Estimates, from a fitted model

For each compound: ML-estimated bandgap [eV]; ML-estimated rigidity modulus [GPa]; ML-estimated mean atomic volume [Å³]; ML-estimated formation enthalpy [eV/at.]; ML-estimated highest phonon frequency [cm⁻¹]
CsB3P2S10: 3.46 10.3 23.2 -0.62 910
Tl2LaS7P2: 2.79 14.4 25.2 -0.89 570
silver molybdenum chloride Ag2MoCl6: 1.79 8.8 23.4 -0.91 360
Rb2AgBiBr5.81I0.19 (Fm-3m): 2.11 8.2 35.5 -1.20 180
Co3Ce4Se3N5: 0.85 55 16.30 -1.37 600
Ge3WCu13O16: 1.74 27.9 12.28 -1.11 810
SbS0.9Se0.1Cl: 2.14 12.7 25.3 -0.60 340
Al0.064Si0.8911Ge0.0569H0.018O2: 7.58 45.7 12.94 -3.06 1200